These calculated values have been blurred a little, so none is exact.

In approximate r2SCAN, the unrelaxed work of adhesion associated with Y3Ba on amorphous ZrO2 (remark: a learned potential made the glass) is 4.2 J m⁻².
For reference, the approximate r²SCAN+rVV10 with HSE06 band edges conduction band offset ΔE_c (positive if lower in WS₂) for a Mo₀.₂₅W₀.₇₅Se₂/WS₂ van der Waals heterostructure is 0.2 eV.
The valence band offset ΔE_v (positive if lower in AlAs₀.₁₈₇₅P₀.₈₁₂₅) obtained with approximate HSE06 with spin–orbit coupling for Al0.875Ga0.125P/AlAs0.1875P0.8125 on Al0.4375Ga0.5625P(110) is 0.0 eV.
Here the binding energy E_b for neutral pair from neutral constituents (isolated defects minus complex) for a W_{Hf}-Y_{Hf} pair in baddeleyite-type hafnium(IV) oxide is given by approximate HSE06 as about 2.6 eV.
What does approximate r2SCAN give for the energy at the top of the highest solute-atom jump of S migration by the vacancy mechanism in Al2O3 (C2/m, θ-phase, on O's site, paired with a vacancy of O, charge 0) (remark: At the highest saddle the closed shell isn't the lowest electronic state)? about 4.29 eV.
In the approximate r²SCAN+rVV10 with HSE06 band edges description of MoO₃(100) grown on CaAgP(101̄0), the valence band offset ΔE_v (positive if lower in CaAgP) is about -3.69 eV.
We consider interstitial tantalum (Taᵢ) diffusion in θ-aluminum(III) oxide (C2/m, #12, q = +5) (remark: r2SCAN's barrier changed by +0.77 eV from the smaller supercell to the larger, so it may not be converged in the cell's size; In r2SCAN a form with the displaced host atom further from the guest, or the host further rearranged, lies up to 0.3 eV below the lowest compact form; The r2SCAN search in 240 sites also met a path whose top is at only about 2.1 eV), for which the approximate r2SCAN diffusion barrier in the (1 0 0) plane (upper limit) is about 3.23 eV.
Approximate r²SCAN+rVV10 with HSE06 band edges predicts the valence band offset ΔE_v (positive if lower in MoSi₂N₄) for a MoSi₂N₄/GeI₂ van der Waals heterostructure (remark: this method failed a lab check: barrier for holes) to be about 0.0 eV.
For an In2Se3-tet/GeS van der Waals heterostructure, the conduction band offset ΔE_c (positive if lower in GeS) expected from approximate r²SCAN+rVV10 with HSE06 band edges is about -0.53 eV.
As for a Be_{B}-V_{N} pair in c-boron nitride (remark: v_N can rearrange into a lower defect), the binding energy E_b for Fermi energy at mid-gap (isolated defects minus complex) with approximate HSE06 comes out at about 1.52 eV.
System: a C_{Al}-Hf_{Al} pair in α-aluminum(III) oxide (remark: C_Al–Hf_Al(0) has rearranged away from the named sites); functional: approximate HSE06; charge-state transition level (+2/0) referenced to the VBM: about 4.19 eV.
The approximate r2SCAN data give the bulk-to-interface segregation energy ΔE_seg (GaAs bulk reference) for Sb in place of As at the interface of AlAs on GaAs(001) (0.78×10¹⁴ per cm²) as 0.01 eV.
At the approximate r²SCAN+rVV10 with HSE06 band edges level, the conduction band offset ΔE_c (positive if lower in BiOBr) for LaOBr on BiOBr is about 2.6 eV.
Note on a Ca_{La}-Si_{Al} pair in rhombohedral lanthanum aluminium oxide (R3̄c, #167): binding energy E_b for neutral pair from neutral constituents (isolated defects minus complex) with approximate HSE06 is 5.34 eV.
